Estimates from a network trained on simulations for real and hypothetical materials (not calculations)

According to ML-HSE, a-Si<sub>23</sub>Al<sub>8.8</sub>Y<sub>3.5</sub>O<sub>64.6</sub> (remark: a learned potential made the glass) has an estimated band gap including tail states of 5.86 eV.
According to ML-HSE06 + SOC, GaAs0.5Sb0.5/Al0.5Ga0.5As0.4375Sb0.5625 on InAs(001) (remark: this method failed a lab check) has a VBO (GaAs<sub>0.5</sub>Sb<sub>0.5</sub> − Al<sub>0.5</sub>Ga<sub>0.5</sub>As<sub>0.4375</sub>Sb<sub>0.5625</sub>) of 0.23 eV.
At the ML-r²SCAN level, CaLa2Tc2 in I-4m2 shows an estimated band gap E<sub>g</sub> of 0.00 eV.
At the ML-HSE06 + SOC level, In<sub>0.4375</sub>Ga<sub>0.5625</sub>As<sub>0.625</sub>P<sub>0.375</sub>/AlP<sub>0.875</sub>Sb<sub>0.125</sub> on a (001) In<sub>0.125</sub>Ga<sub>0.875</sub>As substrate (remark: this method failed a lab check) shows a VBO (In<sub>0.4375</sub>Ga<sub>0.5625</sub>As<sub>0.625</sub>P<sub>0.375</sub> − AlP<sub>0.875</sub>Sb<sub>0.125</sub>) of 0.38 eV.
At the ML-r2SCAN+rVV10 level, monoclinic SnLa<sub>2</sub>Rb<sub>2</sub>S<sub>6</sub> in C2/m (for T = 300 K) shows a k<sub>L</sub> (no isotope scattering) of 1.56 W/(m·K).
According to ML-r2SCAN+rVV10, monoclinic Ca<sub>2</sub>OCl<sub>3</sub> in C2/m has an enthalpy of formation of -2.71 eV per atom.
According to ML-HSE06 + SOC, In<sub>0.8125</sub>Al<sub>0.125</sub>Ga<sub>0.0625</sub>As/In<sub>0.25</sub>Al<sub>0.75</sub>As on a (001) Zn<sub>0.375</sub>Cd<sub>0.625</sub>Se substrate (remark: this method failed a lab check) has a VBO (In<sub>0.8125</sub>Al<sub>0.125</sub>Ga<sub>0.0625</sub>As − In<sub>0.25</sub>Al<sub>0.75</sub>As) of 0.30 eV.
According to ML-r2SCAN+rVV10, amorphous germanium-antimony (32 at.% Ge and 68 at.% Sb) (remark: a learned potential made the glass) has a formation energy relative to the pure elements of 0.16 eV per atom.